Machine-learning estimates, not calculations

1. ZnGeP$_2$(101)/AlP(110) stack: surrogate r²SCAN+rVV10 interfacial work of separation 1.1 J m-2
2. TiB$_2$(0001)/AgTcO$_4$(101) stack: surrogate r²SCAN+rVV10 (remark: this method failed a lab check: work of separation) interfacial work of separation 5.1 J m-2
3. YVO$_4$(100)/BaSe$_3$(100) stack: surrogate r²SCAN+rVV10 interfacial work of separation 0.4 J m-2
4. Ti$_2$GaC(0001)/CaCl$_2$(100) stack: surrogate r²SCAN+rVV10 (remark: this method failed a lab check: work of separation) interfacial work of separation 1.1 J m-2
5. Os(0001)/FeNi$_3$(111) stack: surrogate r²SCAN+rVV10 interfacial work of separation 5.1 J m-2
6. LaSn$_3$(111)/Ba$_2$NF(01-12) stack: surrogate r²SCAN+rVV10 (remark: this method failed a lab check: work of separation) interfacial work of separation 0.5 J m-2
7. TaN(10-11) (P-62m)/Nb$_3$Ge(110) stack: surrogate r²SCAN+rVV10 interfacial work of separation 4.3 J m-2
8. BeSe(110)/trigonal GeO$_2$(10-10) stack: surrogate r²SCAN+rVV10 interfacial work of separation 2 J m-2